Approximate values: calculated results with some random noise added.

For the p-type Schottky barrier height of the Nb3Ge/6H-SiC(0001) contact (remark: this method failed its lab check), approximate r²SCAN with HSE06 band edges yields about 1.88 eV.
Our approximate r²SCAN+rVV10 with HSE06 band edges estimate of the p-type Schottky barrier height for monolayer BiOBr on Sb(01-12) (remark: this method failed a lab check: a barrier's change between two contacts, against spectra) is 3.74 eV.
For a ThIr5(0001) contact on ZnTiO3(0001) (remark: this method failed a lab check: a barrier's change between two metals on one substrate), the p-type Schottky barrier height at the approximate r²SCAN+rVV10 with HSE06 band edges level of theory is 3.9 eV.
Within the approximate r²SCAN with HSE06 band edges approximation, the p-type Schottky barrier height for the Ca3Au/Ga2AsP(001) contact (remark: this method failed its lab check) takes the value 0.38 eV.
Method: approximate r²SCAN+rVV10 with HSE06 band edges; property: p-type Schottky barrier height; structure: PdS2 monolayer/Pt3Sn(111) (remark: this method failed a lab check: a barrier's change between two contacts, against spectra); value: 1.59 eV.
Here the p-type Schottky barrier height for a NdS(100) contact on GeSe(001) (remark: this method failed a lab check: a barrier's change between two metals on one substrate; 4f levels left out) is given by approximate r²SCAN+rVV10 with HSE06 band edges as about 0.69 eV.
The p-type Schottky barrier height obtained with approximate r²SCAN with HSE06 band edges for the Co2Si/CdSe(000-1) contact (remark: this method failed a lab check: a barrier's change between two contacts on one III–V crystal; this method failed a lab check: a barrier's change between two nitrides or other such compounds on Si or Ge) is about -0.09 eV.
Our approximate r²SCAN+rVV10 with HSE06 band edges estimate of the p-type Schottky barrier height for MoSe2 monolayer/NbC(100) (remark: this method failed a lab check: a barrier's change between two contacts, against spectra) is 2.0 eV.
For the ZrAs/6H-SiC(0001) contact (remark: this method failed its lab check), the p-type Schottky barrier height at the approximate r²SCAN with HSE06 band edges level of theory is 1.95 eV.
Approximate r²SCAN+rVV10 with HSE06 band edges | P63/mmc CuS(0001) on R-3m RbTbSe2(0001) (remark: this method failed a lab check: a barrier's change between two metals on one substrate; 4f levels left out) | p-type Schottky barrier height | 0.0 eV
We report the approximate r²SCAN with HSE06 band edges p-type Schottky barrier height for Er3Si5 on GaN(000-1) (remark: this method failed its lab check; 4f levels left out) as about 3.4 eV.
